interface between Ag(001) and fluorite-type SrF2(110); ML-r2SCAN+rVV10 (remark: this method failed a lab check); work of separation: 0.4 J/m^2
interface between Zr(0001) and rhombohedral trifluoride-type AlF3(01−12); ML-r2SCAN+rVV10 (remark: this method failed a lab check); work of separation: 1.3 J/m^2
interface between Be(0001) and litharge-type PbO(001); ML-r2SCAN+rVV10 (remark: this method failed a lab check); work of separation: 0.5 J/m^2
interface between Ir(001) and ilmenite-type ZnTiO3(10−14); ML-r2SCAN+rVV10 (remark: this method failed a lab check); work of separation: 1.7 J/m^2
interface between Os(0001) and B-terminated CuAl2-type W2B(001); ML-r2SCAN+rVV10 (remark: this method failed a lab check); work of separation: 5.2 J/m^2
Cr(110) on TaSi2(10−11) (C40 structure); ML-r2SCAN+rVV10 (remark: this method failed a lab check); work of separation: 3.9 J/m^2
interface between Sc(0001) and B-terminated CuAl2-type Mo2B(001); ML-r2SCAN+rVV10 (remark: this method failed a lab check); work of separation: 4.2 J/m^2
interface between Au(001) and Sn-terminated 211 MAX-type Ti2SnC(0001); ML-r2SCAN+rVV10 (remark: this method failed a lab check); work of separation: 2.2 J/m^2
Cu3Au(111) on Al-ended Ti2AlC(0001) (211 MAX structure); ML-r2SCAN+rVV10 (remark: this method failed a lab check); work of separation: 3.1 J/m^2
interface between Sn(100) and rutile-type OsO2(110); ML-r2SCAN+rVV10 (remark: this method failed a lab check); work of separation: 1.8 J/m^2
interface between Sn(100) and FeB-type TiB(210); ML-r2SCAN+rVV10 (remark: this method failed a lab check); work of separation: 2.2 J/m^2
interface between Zn(0001) and rock salt-type VN(110); ML-r2SCAN+rVV10 (remark: this method failed a lab check); work of separation: 2.0 J/m^2